Approximate values from a learned model for known or invented materials (not first-principles results):

Q: What does ML-r²SCAN with HSE06 band edges give for Li on Ca's site in CaGeO3 [Pnma] (in the growth that favours it most) (remark: further charges may be stable)?
A: The defect formation energy E^f for a mid-gap Fermi level is 1.1 eV.

Q: What does an ML model of the study of a defect (r²SCAN, against HSE06's band edges) give for the point defect Li(i) in SrCa2Mg3Si6Sb4As8 [I-4] (remark: further charges may be stable)?
A: The defect formation enthalpy at mid-gap EF under the growth conditions most favourable to the defect is 0.8 eV.